Estimates, from a fitted model

compound | ML-estimated thermal conductivity k [W/(m K)]
orthorhombic YSn1.22Ge0.78 (Cmcm) is 18.9
CrSeCl is 4.48
Zn0.61Be0.39Se is 5.9
ClSc3O4 is 7.7
NbAsS is 6.6
CuHgSeI is 0.65
YbFeB5O10 is 6.3
Nb3P5O20 is 5.8